Calculated results with some random noise added

approximate HSE06 run on zircon-type HfO4Si, F_{O}–V_{Si} (remark: the host may rearrange around F_O–v_Si(0); F_O–v_Si can rearrange into a lower defect; v_Si can rearrange into a lower defect) finished: E_bind for F_{O}^{+} + V_{Si}^{-} ⇌ (F_{O}-V_{Si})^{0} (energy released on pairing) = 2.65 eV
approximate HSE06 run on wurtzite GaN, S_{N}–V_{Ga} (remark: S_N–v_Ga can rearrange into a lower defect) finished: E_bind for S_{N}^{+} + V_{Ga}^{-} ⇌ (S_{N}-V_{Ga})^{0} (energy released on pairing) = 2.29 eV
approximate HSE06 run on α-Al2O3 (R-3c), Hf on Al's site next to Zn on Al's site (remark: Hf_Al–Zn_Al(-2) is lower with its parts further apart) finished: E_bind for Hf_{Al}^{-} + Zn_{Al}^{-} ⇌ (Hf_{Al}-Zn_{Al})^{2-} (energy released on pairing) = 0.47 eV
approximate HSE06 run on monoclinic O2Zr, Si_{Zr}–Y_{Zr} finished: E_bind for Si_{Zr}^{+} + Y_{Zr}^{-} ⇌ (Si_{Zr}-Y_{Zr})^{0} (energy released on pairing) = 0.85 eV
approximate HSE06 run on monoclinic HfO2, La_{Hf}–Mg_{Hf} (remark: the host may rearrange around La_Hf–Mg_Hf(-1)) finished: E_bind for La_{Hf}^{-} + Mg_{Hf}^{0} ⇌ (La_{Hf}-Mg_{Hf})^{-} (energy released on pairing) = 1.13 eV
approximate HSE06 run on 4H-CSi, P_{Si}–V_{Si} (remark: P_Si–v_Si can rearrange into a lower defect; v_Si can rearrange into a lower defect) finished: E_bind for P_{Si}^{+} + V_{Si}^{-} ⇌ (P_{Si}-V_{Si})^{0} (energy released on pairing) = 0.62 eV
approximate HSE06 run on α-quartz O2Si, Al_{Si}–As_{Si} finished: E_bind for neutral pair from neutral constituents (energy released on pairing) = 4.33 eV
approximate HSE06 run on sinoite (N2OSi2), F_{O}–H_{i} (remark: the host may rearrange around F_O–H_i(0)) finished: E_bind for F_{O}^{+} + H_{i}^{-} ⇌ (F_{O}-H_{i})^{0} (energy released on pairing) = 2.92 eV
approximate HSE06 run on ordered Hf0.5Zr0.5O2 (Pc, no. 7), F_{O}–F_{O}, modeled as an ordered alloy finished: E_bind for F_{O}^{+} + F_{O}^{+} ⇌ (F_{O}-F_{O})^{2+} (energy released on pairing) = -0.1 eV
approximate HSE06 run on diamond cubic Si (Fd-3m), As on Si's site next to interstitial Si finished: E_bind for As_{Si}^{+} + Si_{i}^{0} ⇌ (As_{Si}-Si_{i})^{+} (energy released on pairing) = 0.62 eV
approximate HSE06 run on wurtzite AlN (P63mc, no. 186), Li_{Al}–Ti_{Al} finished: E_bind for Li_{Al}^{0} + Ti_{Al}^{+} ⇌ (Li_{Al}-Ti_{Al})^{+} (energy released on pairing) = 0.44 eV
approximate HSE06 run on beta-Ga2O3, S_{O}–Ga_{i} (remark: S_O–Ga_i(+5) may not be converged) finished: E_bind for S_{O}^{2+} + Ga_{i}^{3+} ⇌ (S_{O}-Ga_{i})^{5+} (energy released on pairing) = -1.19 eV
approximate HSE06 run on 2H-S2W (P63/mmc, no. 194), Nb_{W}–V_{W} finished: E_bind for neutral pair from neutral constituents (energy released on pairing) = -0.82 eV
approximate HSE06 run on zircon-type O4SiZr, Y_{Zr}–V_{O} finished: E_bind for neutral pair from neutral constituents (energy released on pairing) = 3.64 eV
approximate HSE06 run on rutile O2Sn (P42/mnm, no. 136), In_{Sn}–Zn_{Sn} finished: E_bind for Fermi level at the conduction band minimum (energy released on pairing) = -1.1 eV
approximate HSE06 run on h-BN (P63/mmc), C on B's site next to Mg on B's site (remark: C_B–Mg_B(-2) has rearranged away from the named sites) finished: E_bind for C_{B}^{-} + Mg_{B}^{-} ⇌ (C_{B}-Mg_{B})^{2-} (energy released on pairing) = 0.86 eV
approximate HSE06 run on bixbyite In2O3 (Ia-3, no. 206), N_{O}–Zn_{In} finished: E_bind for N_{O}^{0} + Zn_{In}^{-} ⇌ (N_{O}-Zn_{In})^{-} (energy released on pairing) = 0.55 eV
approximate HSE06 run on zinc-blende GaAs (F-43m), Cu on Ga's site next to In on Ga's site finished: E_bind for neutral pair from neutral constituents (energy released on pairing) = 0.18 eV
approximate HSE06 run on zinc-blende InP, O_{P}–P_{In} finished: E_bind for neutral pair from neutral constituents (energy released on pairing) = 1.92 eV
approximate HSE06 run on zinc-blende GaP (F-43m), Cd on Ga's site next to Te on P's site finished: E_bind for Fermi level at the conduction band minimum (energy released on pairing) = 0.49 eV
approximate HSE06 run on β-N4Si3 (P63/m, no. 176), Mg_{Si}–P_{Si} finished: E_bind for Mg_{Si}^{2-} + P_{Si}^{+} ⇌ (Mg_{Si}-P_{Si})^{-} (energy released on pairing) = 1.43 eV